B0.41C0.59 glass (1.536 g/cc) / ML-r2SCAN+rVV10 (remark: a learned potential made the glass) / energy of formation: 0.47 eV atom⁻¹
CaIn2P4O14 [P-1] / ML-DFT (r2SCAN) / static k value: 8.5